Approximate values: calculated results with some random noise added.

Within the approximate r²SCAN approximation, the migration barrier (in all three dimensions) for diffusion of boron-site scandium via boron vacancies in zinc-blende BAs (q = -3) takes the value about 3.24 eV.
What does approximate HSE06 give for the migration barrier (in all three dimensions) of diffusion of scandium-site tin via scandium vacancies in bixbyite Sc$_{2}$O$_{3}$ (q = -2)? 3.02 eV.
Within approximate r²SCAN, the migration barrier (in all three dimensions) for Mn migration by the interstitial mechanism in GaAs (F-43m, zinc-blende, charge +1, unpaired electrons: 4) comes to about 0.25 eV.
Going by approximate r²SCAN, the migration barrier (in all three dimensions) for Hf migration by the interstitial mechanism in InP (F-43m, zinc-blende, charge +4) should be about 2.29 eV.
Approximate HSE06 migration barrier (within the (0 0 1) plane) for diffusion of oxygen-site chlorine via oxygen vacancies in corundum Al$_{2}$O$_{3}$ (q = +1) (remark: At the highest saddle the closed shell isn't the lowest electronic state): about 5.3 eV.
Within approximate HSE06, the migration barrier (in all three dimensions) for Sb migration by the interstitial mechanism in SiGe (F-43m, ordered zinc-blende, charge +1) (remark: In r2SCAN a form with the displaced host atom further from the guest, or the host further rearranged, lies up to 0.2 eV below the lowest compact form; In r2SCAN the search met a form with two or more host atoms on other elements' sites, 1.3 eV under the path's top) comes to 0.79 eV.
In the approximate HSE06 description of Pd migration by the interstitial mechanism in SrTiO3 (I4/mcm, tetragonal, charge +2), the migration barrier (in all three dimensions) is 3.01 eV.
With exchange and correlation described by approximate r²SCAN, the migration barrier (within the (0 0 1) plane) for migration of the boron interstitial in orthorhombic Si$_{2}$N$_{2}$O (q = -1) is about 3.25 eV.
For migration of the vanadium interstitial in zinc-blende BN (q = +2, unpaired electrons: 3) (remark: If the spin changes on the way, to 1 unpaired electrons, the barrier in r2SCAN could be as low as 1.42 eV; If the spin changes on the way, to 1 unpaired electrons, the barrier in HSE06 could be as low as 1.44 eV), the migration barrier (in all three dimensions) at the approximate HSE06 level of theory is about 1.98 eV.
Checked the approximate r²SCAN migration barrier (in all three dimensions) for As migration by the interstitial mechanism in Ge (Fd-3m, diamond-cubic, charge 0, unpaired electrons: 1) and got about 0.02 eV.
Applied to Sb migration by the interstitial mechanism in CaF2 (Fm-3m, fluorite-type, charge +3) (remark: 4 of the search's elastic bands or relaxations gave no result, which could hide a lower path; r2SCAN's barrier changed by -0.60 eV from the smaller supercell to the larger, so it may not be converged in the cell's size), approximate r²SCAN gives the migration barrier (in all three dimensions) as about 2.2 eV.
What does approximate r²SCAN give for the migration barrier (in all three dimensions) of diffusion of gallium-site boron via gallium vacancies in wurtzite GaN (q = -3)? about 1.68 eV.
For the migration barrier (along [0 0 1]) for migration of the copper interstitial in α-quartz GeO$_{2}$ (q = +1), the approximate r²SCAN value is about 0.2 eV.
The short answer is that the approximate HSE06 migration barrier (in all three dimensions) for diffusion of silicon-site selenium via silicon vacancies in diamond-cubic Si (q = 0, unpaired electrons: 2) (remark: If the spin changes on the way, to 0 unpaired electrons, the barrier in r2SCAN could be as low as 2.00 eV; If the spin changes on the way, to 0 unpaired electrons, the barrier in HSE06 could be as low as 2.01 eV) is about 1.95 eV.
For migration of the chlorine interstitial in 3C-SiC (q = +1), we find the approximate r²SCAN migration barrier (in all three dimensions) to be 1.7 eV.
For diffusion of nitrogen-site fluorine via nitrogen vacancies in zinc-blende BN (q = +3) (remark: The guest and the vacancy have formal charges of one sign, so they may repel, and be kept together only by the definition), the migration barrier (in all three dimensions) expected from approximate r²SCAN is 6.00 eV.
